Machine-learning estimates, not calculations

ML-estimated r2SCAN run on ZnO in P63mc, Co migration by the interstitial mechanism, wurtzite, charge +1 finished: migration barrier = 0.77 eV
surrogate HSE06 run on hexagonal La2O3, Pd_i migration, 4+ charge state finished: migration barrier = 1.86 eV
ML-predicted r2SCAN run on Pt, Lu–vacancy pair moving on the Pt sublattice finished: migration barrier = 1.85 eV
ML-HSE06 run on CdTe, F–vacancy pair moving on the Te sublattice, 1+ charge state finished: migration barrier = 1.68 eV
ML-predicted r2SCAN run on β-Ga2O3, I_i migration, 1+ charge state finished: migration barrier = 0.33 eV
ML-HSE06 run on 3C-SiC, O_i migration, 2+ charge state finished: migration barrier = 3.68 eV
ML-estimated HSE06 run on monoclinic HfO2, Te_i migration, 6+ charge state finished: migration barrier = 2.82 eV
estimated r2SCAN run on α-quartz SiO2, Cd_i migration, neutral charge state finished: migration barrier = 0.14 eV
ML-r2SCAN run on rutile GeO2, Mn_i migration, neutral charge state finished: migration barrier = 0.35 eV
ML-HSE06 run on GaSb, Pd_i migration, neutral charge state finished: migration barrier = 0.29 eV
surrogate r2SCAN run on BAs in F-43m, Hf migration by the interstitial mechanism, zinc-blende, charge +4 finished: migration barrier = 2.57 eV
estimated r2SCAN run on rutile SnO2, Hf_i migration, 2+ charge state finished: migration barrier = 1.73 eV
surrogate r2SCAN run on Ge, Au_i migration, 1+ charge state finished: migration barrier = 0.2 eV
surrogate r2SCAN run on ZnSe, Sc–vacancy pair moving on the Zn sublattice, 1- charge state finished: migration barrier = 1.42 eV
surrogate r2SCAN run on GaP in F-43m, As migration by the vacancy mechanism, zinc-blende, on P's site, paired with a vacancy of P, charge -1 finished: migration barrier = 2.75 eV
ML-estimated r2SCAN run on AlN, O–vacancy pair moving on the N sublattice, 4+ charge state finished: migration barrier = 2.36 eV
estimated HSE06 run on tetragonal ZrO2, Cd_i migration, 2+ charge state finished: migration barrier = 1.85 eV
estimated r2SCAN run on Mo, Y–vacancy pair moving on the Mo sublattice finished: migration barrier = 1.65 eV
ML-predicted r2SCAN run on MgO, Sn_i migration, neutral charge state finished: migration barrier = 0.57 eV
ML-predicted r2SCAN run on rutile TiO2, Al_i migration, 1+ charge state finished: migration barrier = 1.2 eV
surrogate r2SCAN run on fluorite-type CaF2, Mo–vacancy pair moving on the Ca sublattice, 2+ charge state finished: migration barrier = 3.08 eV
ML-r2SCAN run on Si, Cr_i migration, 3+ charge state finished: migration barrier = 1.29 eV
surrogate r2SCAN run on rhombohedral LiTaO3, Te–vacancy pair moving on the O sublattice, neutral charge state finished: migration barrier = 3.68 eV